ML estimates (not simulated directly).

Compound, Functional, Remark, n-type Schottky barrier height [eV]
Mg₂Cu–AlGaN₂(0001̄) interface, ML-r2SCAN with HSE06 band edges, this method failed a lab check, 1.7